Predictions of a model fitted to DFT for known or invented materials:

With ML-hybrid DFT (HSE06), we obtain for the point defect O_N in copper(I) thiocyanate (CuSCN) [R3m] (remark: further charges may be stable) a transition level above valence band (+1/0) of 0.65 eV.